In place of calculations or measurements, all entries below give a machine-learned model's estimate of what the named method would yield. Some random noise has been added.

For the (Fe_i–Cr_i) defect complex in cuprite Cu2O, the ML-hybrid DFT (HSE06) binding energy of the complex for neutral pair from neutral constituents (isolated defects minus complex) is 3.32 eV.
For Cd (0001) deposited over 5.6e14 H atoms per square centimetre on Al-ended Ti2AlN (0001) (211 MAX type) (remark: not checked against measurements), ML-DFT (r2SCAN) gives the work of adhesion (energy per area to part the interface into relaxed surfaces, leaving the impurity where the energy is lower) as about 0.8 J/m².
With ML-DFT (r2SCAN), the dopant segregation energy (positive if the dopant prefers the semiconductor interior to every interface site) for the V3Sn/Si (111) heterointerface hosting an extra Mn atom between lattice sites (remark: an idealized interface) is -2.44 eV.
For reference, the ML-hybrid DFT (HSE06) complex binding energy for neutral defects (energy released on pairing) for a defect pair of a Hf interstitial defect and an Al-for-Ge substitution in zincblende Si0.5Ge0.5 (ordered alloy) is 1.6 eV.
In this work, the relaxed film-substrate work of separation for ScB2 (10-11) (aluminium diboride type) coated with Au (001), with F at a coverage of 1 ML at the boundary (remark: this method has passed no lab check, and failed one on pairs that react) at the ML-r2SCAN+rVV10 level is 0.3 J/m².
The predicted interfacial dopant segregation energy for an extra Au atom between lattice sites at an interface site in the NbGe2/Si (111) stack (remark: an idealized interface), using ML-DFT (r2SCAN), is -1.8 eV.
Note on the Ni (111)/RuO2 (110) (rutile type) junction incorporating B at a coverage of 0.47 ML (remark: this method has passed no lab check, and failed one on pairs that react): impurity-modified work of separation with ML-r2SCAN+rVV10 is 3.4 J/m².
ML-hybrid DFT (HSE06) | the P<sub>S</sub>-Sc<sub>i</sub> complex in 2H-WS<sub>2</sub> | E<sub>bind</sub> (> 0 is attractive) for neutral pair from neutral constituents | 2.5 eV
Going by ML-hybrid DFT (HSE06), the Eb (neutral defects, isolated defects minus complex) for Fe on Si's site next to interstitial Zr in diamond cubic Si (Fd-3m) should be 2.2 eV.
